A fitted model's guesses

Calculations on the (010) face of MnBiO$_{4}$ (Pnma) with ML-r2SCAN+U yield an estimated surface bandgap E$_{g}$ of 0.91 eV.

Calculations on the (110) face of K$_{2}$CuPt$_{2}$O$_{6}$ (C2/m) with ML-r2SCAN+U yield an estimated surface bandgap E$_{g}$ of 0.60 eV.

Calculations on the (100) surface of Gd5Cr2O12 (C2) with ML-r2SCAN+U yield an estimated surface bandgap E$_{g}$ of 0.57 eV.

With ML-r2SCAN+U, we obtain for the (111) surface of Sr2FeO3F (P4/nmm) an estimated surface bandgap E$_{g}$ of 2.41 eV.

Calculations on the (100) face of Ag$_{2}$SiTeSe$_{2}$ (Imm2) with ML-r2SCAN+rVV10 yield an estimated surface bandgap E$_{g}$ of 0.54 eV.

Calculations on the (0001) face of Li$_{2}$CeP$_{2}$ (P-3m1) with ML-r2SCAN+rVV10 yield an estimated surface bandgap E$_{g}$ of 0.95 eV.

With ML-r2SCAN meta-GGA, we obtain for the (011) surface of Ba3Si4Fe6 (P21/m) an estimated surface bandgap E$_{g}$ of 0.26 eV.

With ML-r2SCAN meta-GGA, we obtain for the (100) surface of SrIn2O4 (P21/c) an estimated surface bandgap E$_{g}$ of 1.70 eV.

With ML-r2SCAN meta-GGA, we obtain for the (001) face of ZrMo$_{2}$O$_{8}$ (C2/c) an estimated surface bandgap E$_{g}$ of 3.19 eV.

With ML-r2SCAN meta-GGA, we obtain for the (001) surface of LiGaCr2O8 (C2/m) an estimated surface bandgap E$_{g}$ of 2.45 eV.

Calculations on the (101) face of SnS$_{2}$ (Ibam) with ML-r2SCAN+rVV10 yield an estimated surface bandgap E$_{g}$ of 2.02 eV.

With ML-r2SCAN meta-GGA, we obtain for the (11-1) face of Al(SO$_{4}$)F (C2/c) an estimated surface bandgap E$_{g}$ of 6.17 eV.